Rough figures, taken from calculations and perturbed at random

BAs (F-43m), calcium migration by the interstitial mechanism, zinc-blende, charge +2 | approximate HSE06 | migration barrier (in all three dimensions): 2.38 eV
LaAlO3 (R-3c), B in interstitial configuration carrying total charge +3, rhombohedral | approximate r2SCAN | migration enthalpy (within the (0 0 1) plane): 1.59 eV
3C-SiC (F-43m), B on C's site next to B on C's site | approximate HSE06 | -1/-2 level, VBM-referenced: 1.87 eV
alpha-quartz SiO2, complex of Mg replacing a Si atom and a Li atom at an interstitial site | approximate HSE06 | location of ε(+1/0) above the valence band edge: 1.29 eV
bixbyite In2O3 (Ia-3), In vacancy | approximate HSE06 (remark: the host may rearrange around v_In(+1)) | +1/0 ionization level above the VBM: 0.96 eV
Hf0.5Zr0.5O2 in hafnia's polar orthorhombic form, with Hf and Zr in alternate (001) planes, nearest-neighbor pair of Ta substituting for Hf and Si substituting for Hf | approximate HSE06 | charge-conserving binding energy for Si_Hf(-1) + Ta_Hf(0) → Si_Hf–Ta_Hf(-1): 0.35 eV
hafnon, HfSiO4, F_O-F_O complex | approximate HSE06 | binding energy (positive if they attract) (F_O(+1) + F_O(+1) → F_O–F_O(+2)): -0.06 eV
cubic Y2O3, nearest-neighbor pair of a hydrogen atom at an interstitial site and a vacant oxygen site | approximate HSE06 (remark: the atom fills the vacancy) | binding energy in the neutral charge state: 2.92 eV
hexagonal La2O3, Hf_La substitution next to N replacing an O atom | approximate HSE06 (remark: the host may rearrange around Hf_La–N_O(+6); Hf_La–N_O(+6) may not be converged; Hf_La–N_O(+5) may not be converged) | energy of the +6/+5 transition above the valence band top: 1.31 eV
wurtzite GaN (P63mc), As on N's site next to Ca on Ga's site | approximate HSE06 (remark: As_N–Ca_Ga can rearrange into a lower defect) | transition level above valence band (+2/+1): 0.19 eV
2H-WSe2, one Nb atom in place of a host W atom and one O atom in place of a host Se atom side by side | approximate HSE06 | binding energy, neutral complex from neutral partners: 0.68 eV
monoclinic HfO2, nearest-neighbor pair of substitutional Sc on the Hf sublattice and In substituting for Hf | approximate HSE06 | binding energy (positive if they attract) (between neutral defects): 0.08 eV